Surrogate-model predictions

When a Sr_{Mo}-Ta_{Mo} pair in 2H-molybdenum disulfide is calculated with ML-HSE, the pair binding energy for EF at the CBM (positive means attraction) is -0.9 eV.
We ran ML-predicted HSE on a Fe_{Al}-Sr_{Al} pair in alpha-alumina (remark: shallow levels aren't counted) and found that its charge-state transition level (1-/2-) referenced to the VBM is 4.82 eV.
We ran estimated HSE on substitutional Pd paired with vanadium in an interstitial position in silicon and found that its pair binding energy for EF at the VBM (positive means attraction) is 0.46 eV.
When Si on C's site next to a vacancy of Si in 4H-SiC [P63mc] is calculated with surrogate HSE, the pair binding energy for (Si_{C}–V_{Si})^2+ from Si_{C}^1+ + V_{Si}^0 + h⁺ (positive means attraction) is 3.52 eV.
When a Si_{Zn}-Cr_{i} pair in zinc oxide is calculated with ML-HSE, the pair binding energy for EF at midgap (positive means attraction) is -1.16 eV.
When a Be_{Hf}-N_{i} pair in monoclinic hafnium oxide [P21/c] is calculated with ML-HSE (remark: shallow levels aren't counted), the charge-state transition level (0/1-) referenced to the VBM is 2.88 eV.
When a B_{Hf}-C_{O} pair in monoclinic ordered Hf0.5Zr0.5O2 [Pc] (an ordered alloy) is calculated with ML-HSE (remark: shallow levels aren't counted), the charge-state transition level (5+/3+) referenced to the VBM is 2.44 eV.
We ran surrogate HSE on Sn on Si's site next to interstitial O in zinc-blende SiGe [F-43m] (an ordered alloy) and found that its pair binding energy for (Sn_{Si}–O_{i})^0 from Sn_{Si}^0 + O_{i}^0 (positive means attraction) is -0.04 eV.
We ran surrogate HSE on a P_{O}-Cu_{i} pair in hexagonal lanthanum oxide [P-3m1] and found that its pair binding energy for (P_{O}–Cu_{i})^0 from P_{O}^1- + Cu_{i}^1+ (positive means attraction) is 0.91 eV.
We ran ML-estimated r²SCAN on Al_{i} migration in monoclinic gallium oxide [C2/m] (β-phase, singly positive) and found that its migration barrier is 1.02 eV.
We ran ML-predicted HSE on a B_{Zr}-Cl_{O} pair in baddeleyite (zirconia) and found that its pair binding energy for Fermi level at the host's own trapped hole's level (positive means attraction) is 2.29 eV.
We ran ML-predicted r²SCAN on N migration by the interstitial mechanism in Cu2O [Pn-3m] (cuprite, charge -3) and found that its migration barrier is 1.06 eV.